Rough figures, taken from calculations and perturbed at random.

Within the approximate r2SCAN meta-GGA approximation, the energy difference ΔE (Ge site in the bulk-like region of Si0.5Ge0.5 minus main interfacial site) for tellurium substituted for germanium or silicon at the interface of Si0.5Ge0.5 grown on Si(111) (impurity sheet density 1.95×10¹⁴ cm⁻²) (remark: the alloy is an ordered stand-in) takes the value about 0.13 eV.
The approximate r2SCAN meta-GGA value of the substitutional impurity energy in the first atomic plane of silicon, referenced to the principal interfacial site for carbon substituted for germanium or silicon at the interface of Ge grown on Si(111) (impurity sheet density 1.95×10¹⁴ cm⁻²) is 0.24 eV.
Method: approximate r2SCAN meta-GGA; property: energy on the N site in the first atomic layer of In0.25Ga0.75N relative to the main interface site; structure: interfacial N-site Bi in the In0.25Ga0.75N/GaN(0001) heterostructure (impurity sheet density 2.85×10¹⁴ cm⁻²); value: about 0.0 eV.
For the energy with respect to the main interfacial site when replacing Ge in the germanium interior for Mg in place of Ge or Si at the interface of Ge on Si(001) (1.69×10¹⁴ per cm²), the approximate r2SCAN meta-GGA value is about -0.15 eV.
Going by approximate HSE06 hybrid DFT, the energy on the Ga site in the first atomic layer of GaN relative to the main interface site for B substituting for Al or Ga at the AlN/GaN(0001) interface (impurity sheet density 2.85×10¹⁴ cm⁻²) should be 0.00 eV.
As for Cl in an interfacial interstitial site of the GaP/Si(001) heterostructure (impurity sheet density 1.69×10¹⁴ cm⁻²), the ΔE (main interface site → interstitial site in bulk GaP) with approximate r2SCAN meta-GGA comes out at about 0.7 eV.
Result for Be substituting for Al or In at the In0.5Al0.5As/InP(001) interface (impurity sheet density 1.43×10¹⁴ cm⁻²), approximate HSE06 hybrid DFT level, energy difference ΔE (In site in the bulk-like region of InP minus main interfacial site): about 0.2 eV.
